Surrogate-model predictions for real and hypothetical materials (not first-principles results):

Calculations on orthorhombic VCoSi in Pnma, No. 62 with ML-DFT-r2SCAN yield a plasma energy ħω_p of 0.92 eV. Calculations on a Zr-on-Sm substitution in monoclinic Sm3DyTi4Ge2O18 in C2/m, No. 12 (growth conditions most conducive to defect formation) with ML-r2SCAN with HSE06 band edges (remark: further charges may be stable) yield a formation energy with the Fermi level at midgap of -0.23 eV. With ML-DFT-HSE06, we obtain for orthorhombic SrSn2Se3 in Pma2, No. 28 an ε_inf of 12.4. With ML-r2SCAN with HSE06's shift, we obtain for non-crystalline Si0.81La0.19O1.56N0.23 (remark: a learned potential made the glass; this method failed a lab check) an estimated Tauc gap of 5.73 eV.